Estimated by a model fitted to DFT

Q: What does estimated r2SCAN give for vacancy-mediated potassium diffusion in GaN (space group P63mc) (wurtzite, on Ga's site, paired with a vacancy of Ga, charge -5)?
A: The energy barrier for diffusion (excluding formation) is 2.51 eV.

Task: estimate the ML-estimated r2SCAN result for substitutional Ga on the Zr sublattice diffusing with a Zr vacancy in ZrN (space group Fm-3m) (rock-salt).
Answer: migration barrier 3.72 eV